These calculated values have been blurred a little, so none is exact

Calculations on the lithium–lithium complex (Li<sub>Ga</sub>–Li<sub>Ga</sub>) in α-gallium nitride with approximate DFT-HSE06 (remark: the host may rearrange around Li_Ga–Li_Ga(0)) yield a pair binding energy (energy released on pairing) for Fermi level at the valence band maximum of 1.83 eV.
With approximate DFT-HSE06, we obtain for the chlorine–niobium complex (Cl<sub>O</sub>–Nb<sub>Zr</sub>) in baddeleyite (zirconia) (remark: the host may rearrange around Cl_O(+3)) a pair binding energy (energy released on pairing) for (Cl<sub>O</sub>-Nb<sub>Zr</sub>)<sup>+4</sup> formed from Cl<sub>O</sub><sup>+3</sup> + Nb<sub>Zr</sub><sup>+1</sup> of -0.24 eV.